Surrogate-model predictions

| Crystal | Symmetry | System | Functional | Remark | Result |
|---|---|---|---|---|---|
| bixbyite In2O3 | Ia-3 | Be on In's site next to Si on In's site | ML-estimated HSE06 | - | pair binding energy at total charge 0 0.64 eV |
| α-quartz SiO2 | - | Ca on Si's site next to a vacancy of O | ML-HSE06 | - | binding energy (positive if they attract) (Ca_Si(-2) + v_O(0) → Ca_Si–v_O(-2)) 0.92 eV |
| θ-Al2O3 | - | C on O's site next to Hf on Al's site | estimated HSE06 | shallow levels aren't counted | transition level above valence band (+5/+4) 0.68 eV |
| ZnTe | F-43m | P replacing a Te atom paired with a Cu_i interstitial | ML-HSE06 | - | binding energy for P_Te(-1) + Cu_i(+1) → P_Te–Cu_i(0) 0.69 eV |
| CdTe | F-43m | mobile interstitial Y, q = +3, zinc-blende | ML-r2SCAN | - | migration enthalpy 1.19 eV |
| diamond cubic Si | Fd-3m | Co_i-Cu_i complex | ML-HSE06 | - | binding energy, neutral complex from neutral partners 0.64 eV |
| monoclinic HfO2 | - | boron atom occupying a hafnium site paired with a beryllium interstitial | estimated HSE06 | shallow levels aren't counted | +3/+2 ionization level above the VBM 0.21 eV |
| monoclinic ZrO2 | P21/c | N on O's site next to interstitial Ni | ML-predicted HSE06 | shallow levels aren't counted | 0/-1 thermodynamic level (from VBM) 3.5 eV |
| 4H-SiC | P63mc | B_C-F_i pair | ML-predicted HSE06 | shallow levels aren't counted | transition level above valence band (+1/0) 0.87 eV |
| bixbyite Y2O3 | - | Zn on Y's site next to interstitial O | estimated HSE06 | - | binding energy associated with Zn_Y(0) + O_i(0) → Zn_Y–O_i(0) 0.9 eV |
| cubic BAs | F-43m | complex of vanadium at an interstitial site and a zirconium-for-boron substitution | ML-hybrid DFT (HSE06) | - | binding energy ((Zr_B-vanadiumᵢ)•• formed from Zr_B• + vanadiumᵢ•, energy cost of separating the pair) -0.03 eV |
| wurtzite BeO | P63mc | Sr on Be's site next to interstitial H | surrogate HSE06 | - | binding energy for E_F pinned at mid-gap 0.71 eV |
| SiGe, ordered as zinc blende (the real alloy is random) | - | complex of P substituting for Ge and Pt substituting for Si | surrogate HSE06 | shallow levels aren't counted | transition level above valence band (+1/0) 0.28 eV |
| monoclinic Ga2O3 | - | C substituting for Ga as a nearest neighbour of Si at a site normally held by O | surrogate HSE06 | - | binding energy (positive if they attract) (C_Ga(+1) + Si_O(+2) → C_Ga–Si_O(+3)) 2.16 eV |
| zinc-blende InP | - | substitutional Mg on the In site and As occupying one In site on neighbouring sites | ML-estimated HSE06 | - | binding energy for all-neutral constituents 1.26 eV |
| rutile GeO2 | - | Mo(Ge) diffusing via V(Ge) in charge state -2 | surrogate r2SCAN | - | migration barrier 3.24 eV |
| anatase TiO2 | I41/amd | complex formed by interstitial vanadium and Ge incorporated on the Ti sublattice | ML-predicted HSE06 | shallow levels aren't counted | (0/1+) level relative to the valence band maximum 3.44 eV |
| zinc-blende ZnS | - | V_Zn-N_i pair | ML-predicted HSE06 | - | binding energy (positive if they attract) (v_Zn(0) + N_i(0) → v_Zn–N_i(0)) 2.41 eV |
| cuprite Cu2O | - | Hf at a Cu site paired with a missing O atom | ML-estimated HSE06 | shallow levels aren't counted | ε(+1/0) referenced to the valence band edge 1.46 eV |
| tetragonal SrTiO3 | - | Sb occupying one Ti site and the Ca_Sr substitutional defect side by side | estimated HSE06 | - | binding energy for all-neutral constituents -0.14 eV |
| cubic CaF2 | - | vacant calcium site beside oxygen on the fluorine site | ML-predicted HSE06 | shallow levels aren't counted | ε(0/-1) referenced to the valence band edge 2.49 eV |
| orthorhombic Si2N2O | - | Cl on N's site next to interstitial Li | ML-estimated HSE06 | shallow levels aren't counted | location of ε(-1/-3) above the valence band edge 6.56 eV |
| rock-salt MgO | - | first-neighbour pair formed by interstitial N and substitutional S on the O site | ML-HSE06 | - | reaction energy gain for S_O(0) + N_i(-1) → S_O–N_i(-1) 0.01 eV |
| LaAlO3 | - | +4 state of mobile interstitial Si, rhombohedral | ML-estimated r2SCAN | - | rate-limiting migration barrier 2.37 eV |
| zircon-type HfSiO4 | I4_1/amd | diffusion of interstitial vanadium, +5 charge state | ML-predicted HSE | - | migration barrier 1.13 eV |
| wurtzite AlN | P63mc | nearest-neighbor pair of substitutional Sn on the Al sublattice and Hf on the Al site | surrogate HSE06 | - | binding energy (positive if they attract) (Hf_Al(-1) + Sn_Al(-1) → Hf_Al–Sn_Al(-2)) 1.27 eV |
| wurtzite GaN | - | Ag on Ga's site next to Re on Ga's site | ML-HSE06 | - | neutral complex dissociation energy 3.72 eV |
| ZB GaAs | - | Se_As-Cr_i pair | ML-HSE06 | shallow levels aren't counted | ε(+2/+1) referenced to the valence band edge 0.54 eV |
| C | Fd-3m | Zn substituting for C paired with P at a site normally held by C at nearest-neighbour distance | surrogate HSE06 | - | binding energy of the -1 complex 1.58 eV |
| β-Si3N4 | - | Ca_Si-Se_N pair | ML-predicted HSE06 | shallow levels aren't counted | 0/-1 level below the conduction band minimum 4.32 eV |